ML-r2SCAN+rVV10 shifted to the HSE06 gap predicts that monoclinic BaTiS3 (Cc, #9) has a lowest photon energy with direct absorption coefficient α_dir ≥ 10 μm⁻¹ of 1.93 eV.
ML-r2SCAN+rVV10 shifted to the HSE06 gap predicts that monoclinic CuSn2O2BrCl (Cm, #8) has a lowest photon energy with direct absorption coefficient α_dir ≥ 10 μm⁻¹ of 2.67 eV.
ML-r2SCAN shifted to the HSE06 gap with spin–orbit coupling predicts that monoclinic Sn3SiO5 (Cc, #9) has a lowest photon energy with direct absorption coefficient α_dir ≥ 10 μm⁻¹ of 2.88 eV.
ML-r2SCAN+rVV10 shifted to the HSE06 gap gives monoclinic Rb2NaBP2 (C2/m, #12) a lowest photon energy with direct absorption coefficient α_dir ≥ 10 μm⁻¹ of 3.05 eV.
ML-r2SCAN+rVV10 shifted to the HSE06 gap predicts that orthorhombic Tl2GeH6I2Cl8 (Pnma, #62) has a lowest photon energy with direct absorption coefficient α_dir ≥ 10 μm⁻¹ of 4.37 eV.
ML-r2SCAN+U shifted to the HSE06 gap predicts that cubic LaVF6 (Fm-3m, #225) has a lowest photon energy with direct absorption coefficient α_dir ≥ 10 μm⁻¹ of 7.06 eV.
ML-r2SCAN shifted to the HSE06 gap predicts that Tl2SeCl2O4 (I4/mmm) has a lowest photon energy with direct absorption coefficient α_dir ≥ 10 μm⁻¹ of 4.43 eV.
ML-r2SCAN shifted to the HSE06 gap gives monoclinic Ag2VO5 (C2/c, #15) a lowest photon energy with direct absorption coefficient α_dir ≥ 10 μm⁻¹ of 1.11 eV.
ML-r2SCAN shifted to the HSE06 gap predicts that CsNa(NH2)2 (P6222) has a lowest photon energy with direct absorption coefficient α_dir ≥ 10 μm⁻¹ of 5.18 eV.
ML-r2SCAN shifted to the HSE06 gap predicts that tetragonal RbAlF4 (I4/mcm, #140) has a lowest photon energy with direct absorption coefficient α_dir ≥ 10 μm⁻¹ of 10.42 eV.
ML-r2SCAN+rVV10 shifted to the HSE06 gap gives monoclinic YS3 (C2, #5) a lowest photon energy with direct absorption coefficient α_dir ≥ 10 μm⁻¹ of 3.36 eV.
ML-r2SCAN shifted to the HSE06 gap predicts that orthorhombic InRa2LaCu2O7 (Pmm2, #25) has a lowest photon energy with direct absorption coefficient α_dir ≥ 10 μm⁻¹ of 3.02 eV.
ML-r2SCAN+rVV10 shifted to the HSE06 gap predicts that Tl2HgZrS4 (I-4) has a lowest photon energy with direct absorption coefficient α_dir ≥ 10 μm⁻¹ of 3.07 eV.
ML-r2SCAN shifted to the HSE06 gap gives rhombohedral ordered Mg2Sn0.5Ge0.5 (R-3m, #166) a lowest photon energy with direct absorption coefficient α_dir ≥ 10 μm⁻¹ of 2.20 eV.
ML-r2SCAN shifted to the HSE06 gap gives monoclinic Na8Ni14Sn8Ge7O40 (P21/m, #11) a lowest photon energy with direct absorption coefficient α_dir ≥ 10 μm⁻¹ of 3.60 eV.
ML-r2SCAN+rVV10 shifted to the HSE06 gap gives TlPb2NpCl8 (P2/m) a lowest photon energy with direct absorption coefficient α_dir ≥ 10 μm⁻¹ of 5.38 eV.